formula; space group; system; functional; remark; result
Cs2N2Po; R-3m, #166; -; ML-r2SCAN+rVV10; -; hole effective mass 1.44 mₑ
FeAl8Mo7F48; R-3, #148; -; ML-r2SCAN+U; -; ΔH_f -3.34 eV per atom
Ba6MgPd2W3O18; I4/mmm; (100) surface, from the bulk band edges; ML-HSE06 hybrid DFT; -; IP 5.15 eV
interface of CaZr0.5Sn0.5O3 with Ba0.5Pb0.5Hf0.25Ti0.75O3, strained to PrScO3 (001); -; -; an ML model of a dielectric-dependent hybrid+SOC; this method failed a lab check; E_c(Ba0.5Pb0.5Hf0.25Ti0.75O3) - E_c(CaZr0.5Sn0.5O3) -2.47 eV
Bi4Au2O9; P-42_1c, #114; -; ML-r2SCAN meta-GGA; -; static dielectric constant ε_0 26.2
amorphous Bi–Ti–Si–O (16.2 at.% Bi, 13 at.% Ti, 6.8 at.% Si and 64 at.% O); -; -; ML-r2SCAN+rVV10; a learned potential made the glass; density 6.13 g/cm^3
NaBe2BW3O13; P1, #1; -; ML-r2SCAN meta-GGA; -; electron effective mass 4.5 mₑ
Na2SrZrSb2(PO4)6; P3; -; ML-r2SCAN meta-GGA; -; G 39.1 GPa